Estimates for ideal, clean interfaces

Within estimated r²SCAN+rVV10, orthorhombic FeAl<sub>3</sub>Si<sub>2</sub>(001) deposited on cubic FeSi(100) (remark: this method failed a lab check: work of separation) is found to have a work of separation (WoS) of 4.25 J/m2.